Machine-learning estimates, not calculations

Calculations on rubidium sulfide (111) [Fm-3m] covered by Te4O9(0001) [R-3] with ML-estimated r2SCAN+rVV10 yield a work of interfacial separation of 0.61 J/m².

Calculations on LaRu2(100) [Fd-3m] covered by platinum(100) [Fm-3m] with ML-estimated r2SCAN+rVV10 yield a work of interfacial separation of 4.6 J/m².

Calculations on Pm-3m LaZn(110) on P4/mmm MnPd(110) with ML-estimated r2SCAN+rVV10 yield a work of interfacial separation of 2.66 J/m².

Calculations on Pd13Te3(111) [Fd-3m] covered by titanium(0001) [P6_3/mmc] with ML-estimated r2SCAN+rVV10 yield a work of interfacial separation of 4.6 J/m².